{"compound": "KRbS", "space_group": "Pnma, orthorhombic", "system": "vanadium-for-K substitution, growth conditions giving the lowest defect formation energy", "method": "ML-r²SCAN+rVV10 with HSE06 band edges", "remark": "further charges may be stable", "ΔHf (EF = E_VBM + Eg/2) [eV]": 1.28}
{"compound": "InFeMnCr", "space_group": "I-4m2, tetragonal", "method": "ML-DFT (r2SCAN)", "plasma frequency [eV]": 3.58}